A fitted model's guesses for known or invented materials.

ML-r2SCAN with HSE06 band edges gives a Cl dopant on a Se site in P2 Se6 Sr2 in P21/c, monoclinic (remark: further charges may be stable) a transition level ε(0/+1) measured from the VBM of 1.43 eV.

ML-HSE06 gives H in an interstitial position in Ca3 O6 W1 in R-3, rhombohedral (remark: further charges may be stable) a transition level ε(0/+1) measured from the VBM of 3.79 eV.

ML-DD-RSH-CAM gives Li in an interstitial position in P2 Pd3 S8 in P-3m1, trigonal (remark: further charges may be stable) a transition level ε(0/+1) measured from the VBM of 2.58 eV.

ML-HSE06 predicts that a N interstitial in Mo1 N2 Y1 in P2/c, monoclinic (remark: further charges may be stable) has a transition level ε(0/+1) measured from the VBM of 0.29 eV.

ML-HSE06 gives a Cl dopant on a S site in Ca1 Hf1 S3 in Pnma, orthorhombic (remark: further charges may be stable) a transition level ε(0/+1) measured from the VBM of 2.36 eV.

ML-DD-RSH-CAM gives interstitial H in NdPS in Pnma (remark: further charges may be stable; 4f levels left out) a transition level ε(0/+1) measured from the VBM of 0.75 eV.

ML-HSE06 predicts that an Ir dopant on an O site in Ba5 O9 Pt2 in P321, trigonal (remark: further charges may be stable) has a transition level ε(0/+1) measured from the VBM of 0.83 eV.

ML-HSE06 predicts that a Sr interstitial in F10 Hf1 Sr3 in Cmcm, orthorhombic (remark: further charges may be stable) has a transition level ε(0/+1) measured from the VBM of 8.14 eV.

ML-HSE06 predicts that an As dopant on a Se site in Bi1 Ir1 Se1 in P213, cubic (remark: further charges may be stable) has a transition level ε(0/+1) measured from the VBM of 0.15 eV.

ML-HSE06 gives Ge vacancy in LiGeBO4 in I-4 (remark: further charges may be stable) a transition level ε(0/+1) measured from the VBM of 2.29 eV.

ML-r2SCAN with HSE06 band edges predicts that Ho on In's site in In2Ge2O7 in P21/c (remark: further charges may be stable; 4f levels left out) has a transition level ε(0/+1) measured from the VBM of 0.76 eV.

ML-DD-RSH-CAM gives a N antisite on the Br site in Br1 N1 Th1 in P4/nmm, tetragonal (remark: further charges may be stable) a transition level ε(0/+1) measured from the VBM of 1.78 eV.

ML-HSE06 gives Al on Mg's site in Mg2PN3 in Cmc21 (remark: further charges may be stable) a transition level ε(0/+1) measured from the VBM of 4.51 eV.

ML-r2SCAN with HSE06 band edges gives F on O's site in BaNiO2 in Cmcm (remark: further charges may be stable) a transition level ε(0/+1) measured from the VBM of 1.27 eV.

ML-DD-RSH-CAM predicts that a Fe dopant on a Cu site in tetragonal chalcocite (Cu2S) (remark: further charges may be stable) has a transition level ε(0/+1) measured from the VBM of 1.36 eV.

ML-r2SCAN with HSE06 band edges predicts that a missing Ga atom in Al1 Ga6 O18 Sc1 Sr6 in R-3, rhombohedral (remark: further charges may be stable) has a transition level ε(0/+1) measured from the VBM of 1.62 eV.

ML-r2SCAN with HSE06 band edges predicts that Fe on Ga's site in GaAl3N4 in Pm (remark: further charges may be stable) has a transition level ε(0/+1) measured from the VBM of 0.80 eV.

ML-r2SCAN with HSE06 band edges gives F vacancy in Li20ScAl4H7F28 in R3 (remark: further charges may be stable) a transition level ε(0/+1) measured from the VBM of 5.01 eV.

ML-r2SCAN with HSE06 band edges gives an Ir dopant on a Ga site in Ga1 Li1 O8 W2 in P2/c, monoclinic (remark: further charges may be stable) a transition level ε(0/+1) measured from the VBM of 2.47 eV.

ML-r2SCAN+rVV10 with HSE06 band edges gives a F dopant on a Se site in Hg3 Se16 W8 in P-3m1, trigonal (remark: further charges may be stable) a transition level ε(0/+1) measured from the VBM of 0.76 eV.

ML-r2SCAN with HSE06 band edges predicts that a missing O atom in Ba1 Lu2 O4 in Pnma, orthorhombic (remark: further charges may be stable) has a transition level ε(0/+1) measured from the VBM of 4.09 eV.

ML-DD-RSH-CAM predicts that a Pd antisite on the K site in K1 Pd3 Rb1 Se4 in P1, triclinic (remark: further charges may be stable) has a transition level ε(0/+1) measured from the VBM of 0.54 eV.

ML-HSE06 gives an As dopant on a Si site in Zn2SiO4-II (remark: further charges may be stable) a transition level ε(0/+1) measured from the VBM of 4.21 eV.

ML-DD-RSH-CAM predicts that a Pm dopant on a Sr site in ordered Sr0.5Ca0.5O in I41/amd, tetragonal (remark: further charges may be stable; 4f levels left out) has a transition level ε(0/+1) measured from the VBM of 6.48 eV.